Q: What does ML-r2SCAN with HSE06 band edges give for Pr on Zn's site in SrZn2(AsO4)2 (P21/c) (remark: further charges may be stable; 4f levels left out)?
A: The transition level above valence band (0/-1) is 4.0 eV.

Task: estimate the ML-r2SCAN result for Sc₂Y₃Gd₃P₈ (Pm).
Answer: bulk modulus 88 GPa

Q: What does ML-r2SCAN+rVV10 with HSE06 band edges give for a film of rock-salt NbN(100) on ZnGa₂Se₄(100) (remark: this method failed a lab check)?
A: The electron barrier is 1.0 eV.

Task: estimate the ML-r2SCAN result for Au₃CrNb₁₅Be₁₂Ta₁₈ (P6₃/mmc).
Answer: estimated band gap 0.0 eV

Q: What does ML-r2SCAN give for MgZn2As2 (P-3m1)?
A: The mean lattice thermal conductivity with one isotope of each element at 300 K by the Boltzmann equation in r2SCAN is 2.4 W/(m K).

Q: What does ML-r2SCAN+rVV10 give for ZrPd₂Te₆ (R3̄)?
A: The formation energy is -0.5 eV per atom.

Q: What does ML-r2SCAN give for CuRu₃Sc₄ (P6mm)?
A: The shear modulus is 52 GPa.

Task: estimate the ML-HSE06 result for Co₄ScBaO₇ (Pna2₁).
Answer: estimated band gap 2.2 eV

Q: What does ML-r2SCAN and r2SCAN+rVV10 give for CrAgTe₂ (R3m)?
A: The static dielectric constant is 19.

Q: What does ML-r2SCAN+rVV10 give for ZrZn₆Ba₆S₁₄ (I4/mcm)?
A: The formation energy is -1.8 eV per atom.

Q: What does ML-r2SCAN+rVV10 with HSE06 band edges give for a film of Nb₃Pt(110) on trigonal SiO₂(101̄0) (remark: this method failed a lab check)?
A: The electron barrier is 3.0 eV.

Q: What does ML-RPBE give for a (131)-oriented Ru₆Ba₇O₁₉ surface (C2/m)?
A: The adsorption energy of O by RPBE is 0.7 eV.

Task: estimate the ML-r2SCAN+rVV10 with HSE06 band edges result for Rh(001) on CaF2(110) (fluorite structure).
Answer: electron barrier 4.6 eV

Task: estimate the ML model of a dielectric-dependent hybrid+SOC result for the junction between β-Ga₀.₇₅Al₁.₂₅O₃ and β-In₀.₂₅Al₀.₇₅GaO₃, pseudomorphic on β-Al₀.₅In₀.₅GaO₃(010) (remark: this method failed a lab check).
Answer: hole barrier from the first layer into the second -0.1 eV

Task: estimate the ML-HSE06 result for InZn₃Ge₄AsSe₆S₄ (P4₂/n).
Answer: estimated band gap 2.1 eV

Q: What does ML-r2SCAN give for a (010)-oriented Mg₅O₉As₂ surface (P1)?
A: The surface energy is 0.9 J/m².

Task: estimate the ML-r2SCAN+D4 result for Zn₃S₂ (I4/mmm).
Answer: estimated band gap 0.0 eV

Task: estimate the ML-revTPSS result for PdIrMg₈Ba₂ (P4̄2m).
Answer: formation energy -0.2 eV per atom

Task: estimate the ML-r2SCAN result for GaPd₄Sc₂Y (R3̄m).
Answer: plasma frequency 4.0 eV

Task: estimate the ML-r2SCAN+rVV10 result for VTl₂Br₄Cl₂ (C2/m).
Answer: hole mass 1.5 m_e

Q: What does ML-r2SCAN+D4 give for the (010) surface of B2Se3 (P21/c)?
A: The ionization energy is 5.8 eV.

Q: What does ML-r2SCAN give for Cd₄HgSe₅ (I4̄)?
A: The electronic permittivity by r2SCAN is 7.6.

Task: estimate the ML-r2SCAN+rVV10 result for a (010)-oriented YCa₂KTe₄ surface (Cmmm).
Answer: surface energy 0.4 J/m²

Task: estimate the ML-HSE06+SOC result for the junction between Cd₀.₉₃₇₅Zn₀.₀₆₂₅Te and Zn₀.₁₈₇₅Cd₀.₆₈₇₅Mg₀.₁₂₅Te, pseudomorphic on CdTe(110) (remark: this method failed a lab check).
Answer: electron barrier from the first layer into the second 0.1 eV